formula, space group, case, theory, remark, result
PtCrMo2N, P4/mmm, -, ML-r2SCAN, -, plasma energy 4.68 eV
Ba3As2, Pnma, -, ML-r2SCAN+rVV10, -, mh* 1.11 m_0
Ca4NaCsSiAs2, Cc, vacant Na site, ML-r2SCAN+rVV10 with HSE06 band edges, further charges may be stable, (-/0) acceptor level above the valence band 0.24 eV
"a-Fe–Al–B (82 at.% Fe, 9 at.% Al and 9 at.% B)", -, -, ML-r2SCAN, a learned potential made the glass, density 7.07 g/cc
CsNa3S4O12·4H2O, Imm2, -, ML-r2SCAN, -, average electron effective mass 0.57 m_0
amorphous Hf34Al33Si33 oxide, -, -, ML-r2SCAN with HSE06's shift, a learned potential made the glass; this method failed a lab check, estimated Tauc optical gap 5.98 eV
"cubic Cu3Au (100)/orthorhombic LaYO3 (001) interface, fit 3", -, -, ML-r2SCAN+rVV10 with HSE06 band edges, this method failed a lab check, n-type barrier height 3.13 eV
Ga31CuP31At, Cm, -, ML-r2SCAN+rVV10, -, formation energy per atom -0.46 eV/atom
natrotantite (Ta4Na2O11), -, F on the O site, ML-r2SCAN with HSE06 band edges, further charges may be stable, (0/+) donor level above the valence band 4.70 eV
ZrTh3Li8Te12, C2, -, ML-G0W0 with spin-orbit coupling, -, estimated bandgap 1.86 eV
amorphous Sm0.7B0.3O1.5 on Ge, -, -, ML-r2SCAN with hybrid band edges, a learned potential made the glass; this method failed a lab check; 4f levels left out, electron injection barrier 2.95 eV
Ru6Cu2Zn4Ca3C3, P4/mmm, -, ML-r2SCAN, -, incompressibility 135 GPa
In8V7O28(NO4), I-42m, (101) surface, ML-r2SCAN, -, specific surface energy 0.64 J m-2
amorphous In77Ag17Zn6 oxide, -, -, ML-r2SCAN+rVV10, a learned potential made the glass, elastic modulus (E) 97 GPa
Ag5Si2S7, Cmmm, -, ML-r2SCAN, -, shear modulus 13.0 GPa
LiGd4CuO8, Cmmm, -, ML-r2SCAN0, without LO-TO splitting, highest phonon wavenumber at q = 0 (without LO–TO splitting) 716 cm^-1
Zn2OsTh3, C2/m, (001) surface, ML-r2SCAN, -, workfunction 3.09 eV
"largely disordered PbPd/a-Al2O3 interface, with 7 O/nm² at the interface", -, -, ML-r2SCAN, a learned potential made the glass; this method failed a lab check, effective work function 5.52 eV
Fm-3m TbAs(100) on I-42d CuGaTe2(110), -, -, ML-r2SCAN+rVV10, this method failed a lab check, work of separation 0.61 J m-2
amorphous Y55Al36Li9 oxide, -, -, ML-r2SCAN, a learned potential made the glass, εs 14.2
In0.125Ga0.875As0.125P0.875–GaP0.5As0.5 heterointerface on GaSb(001), -, -, ML-HSE06 + SOC, this method failed a lab check, VBO (first layer relative to the second layer) -0.10 eV
"melt-quenched amorphous Ga–Ge–Si–Te–Se (35 at.% Ga, 11 at.% Ge, 14 at.% Si, 34 at.% Te and 6 at.% Se)", -, -, ML-r2SCAN+D3, a learned potential made the glass, formation energy per atom (ΔEf) -0.20 eV/atom
In5Hf4Ag, P4/mmm, -, ML-r2SCAN, -, incompressibility 100 GPa
Ti8Zn16O31Te, P1, -, ML-r2SCANh, -, formation energy per atom -2.32 eV/atom
NbCu3S4, P-43m, -, ML-r2SCAN and r2SCAN+rVV10, -, ε∞ 6.10
MgSrP2O7, P21/c, at 300 kelvin, ML-r2SCAN+U, -, lattice thermal conductivity without isotope scattering 2.24 W/m-K
Zn5Cd3Br16, C2, (40-1) surface, ML-r2SCAN, -, E_vac − E_VBM 7.06 eV
W (110) coating on LiYF4 (101) (scheelite type), -, -, ML-r2SCAN+rVV10 with HSE06 band edges, -, n-type barrier height 3.90 eV
Ga9Cd2Ge2As12P, P2, -, ML-r2SCAN+rVV10, -, shear modulus 42.0 GPa
Sc8Hf2N9, P-1, -, ML-r2SCAN, -, estimated bandgap 0.00 eV
amorphous La62Al38 oxide, -, -, ML-r2SCAN, a learned potential made the glass, formation energy per atom (ΔEf) -3.42 eV/atom
Te9P, I4/m, -, ML-r2SCAN, -, incompressibility 30.0 GPa